Surrogate-model predictions

estimated HSE06 run on α-Al2O3, Be on Al's site next to In on Al's site finished: neutral-state association energy = 0.23 eV
surrogate HSE06 run on monoclinic HfO2, Cu interstitial beside an O vacancy (remark: shallow levels aren't counted) finished: thermodynamic charge transition level (+4/+3) from the valence band = 1.53 eV
ML-HSE06 run on monoclinic ZrO2 (space group P21/c), single F atom replacing O with the O_i defect as its nearest neighbour finished: complex binding energy, F_O(+1) + O_i(-2) → F_O–O_i(-1) = 1.12 eV
surrogate HSE06 run on 4H-SiC, In_Si-H_i complex finished: fixed-charge binding energy for In_Si(-1) + H_i(+1) → In_Si–H_i(0) = 1.19 eV
ML-predicted HSE06 run on silicon, B substituting for Si immediately neighbouring the S-on-Si substitution finished: defect-pair binding energy for B_Si(-1) + S_Si(+1) → B_Si–S_Si(0) = 0.5 eV
estimated HSE06 run on wurtzite GaN, Mn_Ga-Mn_Ga pair (remark: shallow levels aren't counted) finished: transition level for +2/+1 relative to the VBM = 0.47 eV
estimated HSE06 run on β-Ga2O3, complex of a S_O substitution and a N_i interstitial finished: energy lowering upon pairing, S_O(+4) + N_i(+1) → S_O–N_i(+5) = -0.09 eV
ML-estimated HSE06 run on wurtzite AlN (space group P63mc), Li on Al's site next to interstitial vanadium (V, which isn't a vacancy) finished: pairing energy for neutral defects (positive = bound) = 7.35 eV